Estimates, from a fitted model

# ML-estimated atomic volume [Å³/atom]; ML-estimated polycrystalline shear modulus [GPa]; ML-estimated Debye temperature Θ_D [K]
Ba1 Ce1 O1 S1 | 23.4 35.0 258
K2 O6 Se1 Zr1 | 12.95 80 564
Br6 I4 K2 Sn1 Ti1 | 37.3 5.3 110
Br5 Cr4 O6 S1 Sm1 Te2 | 21.4 17.9 219
Co2 Ho4 Si4 Sn1 (C2/m) | 18.84 65 362
Cl1 Eu1 O4 Yb2 | 15.30 47.8 315
C3 Cd1 K1 N3 S3 | 20.9 6.5 176
NaLaGeSe4 | 27.6 14.6 191
ClGe4Ir4 | 16.41 63 242
Mg<sub>0.95</sub>Fe<sub>0.05</sub>O | 9.42 121 897
Se4 Ta2 V1 | 19.34 51 249
Cl3 H3 K4 O2 | 20.2 8.9 241
Cs2 F4 Yb1 | 23.0 14.9 199
Co2 Lu1 Si2 | 14.33 95 423
Gd1 Nb7 O19 | 12.53 57 437
Ni2 Pt1 Sn1 | 13.94 76 328
Bi4 Mg1 O10 Tm2 | 14.70 42.7 294
gold dioxide (I-42d) | 12.90 35.3 253
Pt5As3 | 16.23 43.6 217
Au1 Fe2 | 13.89 51 272
KDy0.25Ho0.75S2 | 25.6 30.0 290
Cu1 Mn3 S6 | 17.82 28.6 327
La2S3O9 | 14.40 22.5 322
Hf1 K1 Na3 O4 | 15.64 27.8 362
F5 K2 Sc1 | 16.64 17.8 332
Ce1 Si1 Te1 | 26.9 35.3 236
Ge6 In2 Sm3 | 22.0 36.2 242
O7 Si2 Sr1 Zn2 | 13.22 37.3 430
Cl10 Rb4 S1 W2 | 28.2 8.4 159
Ir1 Se1 Ti2 | 16.32 63 298
Ca3 O28 Si9 Zn5 Zr1 | 11.45 59 566
In1 Pd1 Tm4 | 25.4 30.6 199